ML estimates for known or invented materials (not simulated directly).

ML-r2SCAN+rVV10 run on rhombohedral LaFe (R3̄m, no. 166), (101̄7) facet finished: work function = 2.84 eV
ML-r²SCAN run on trigonal SrMg₂N₂ (P3̄m1, no. 164), Sr_Mg + Mg_Sr antisite pair, charge: 0 finished: energy to exchange two nearby atoms = 2.88 eV